Machine-learning estimates for known or invented materials (not simulated directly)

[ML-r2SCAN+rVV10] AlInN2(100) (Pmc2_1) [wurtzite (11-20)]/LaSn3(111) (Pm-3m) interface (remark: this method failed a lab check): work of separation = 1.8 J/m²
[ML-r2SCAN+rVV10] ZnS(110) (F-43m)/NaI(110) (Fm-3m) interface, coincidence cell 4 (remark: this method failed a lab check): work of separation = 0.3 J/m²
[ML-r2SCAN+rVV10] CaSnO3(010) (Pnma)/HfO2(100) (P4_2/nmc) interface (remark: this method failed a lab check): work of separation = 2.2 J/m²
[ML-r2SCAN+rVV10] P6/mmm TiB2(10-12) on Fm-3m SrTe(100), fit 2 (remark: this method failed a lab check): work of separation = 1.3 J/m²
[ML-r2SCAN+rVV10] Sr2PdO3(001) (Immm)/CuInSe2(110) (I-42d) interface (remark: this method failed a lab check): work of separation = 0.6 J/m²
[ML-r2SCAN+rVV10] Rb3AuO(110) (Pm-3m)/NaCl(100) (Fm-3m) interface (remark: this method failed a lab check): work of separation = 0.3 J/m²
[ML-r2SCAN+rVV10] PdS(101) (P4_2/m)/Al(110) (Fm-3m) interface (remark: this method failed a lab check): work of separation = 2.2 J/m²
[ML-r2SCAN+rVV10] MgMoN2(10-12) (P6_3/mmc)/MgTe2(110) (Pa-3) interface (remark: this method failed a lab check): work of separation = 1.3 J/m²